Si0.88Zr0.12O0.71N0.86 glass by ML-DFT (r2SCAN) (remark: a learned potential made the glass) → static dielectric constant 8
film of crystalline Mo3VC4 on a-HfO2 by ML-DFT (r2SCAN) (remark: a learned potential made the glass; this method failed a lab check) → WF_eff 4.4 eV
(110)-oriented NaGaTe2 surface (C2/c) by ML-r²SCAN+rVV10 → E_vac − E_VBM 4.8 eV
(001)-oriented Hf3Ta4Ni19Te2 surface (P-4m2) by ML-RPBE → S adsorption energy (RPBE) 1.0 eV
CuAlTe2 (P-4m2), Al-on-Cu antisite, in the growth that favours it most by ML-r²SCAN with HSE06 band edges (remark: further charges may be stable) → defect formation energy E^f for a mid-gap Fermi level 1.9 eV
Ca12Y2Te3S21 (I41/amd) by ML-optB86b-vdW → E_f -1.7 eV atom⁻¹
hexagonal Be (10-10)/tetragonal BaSe3 (100) interface by ML-r²SCAN+rVV10 with HSE06 band edges (remark: this method failed a lab check) → φBn 0.9 eV
(10-12)-oriented Ir2Cu3 surface (P-3m1) by ML-DFT (r2SCAN) → specific surface energy 2.1 J/m²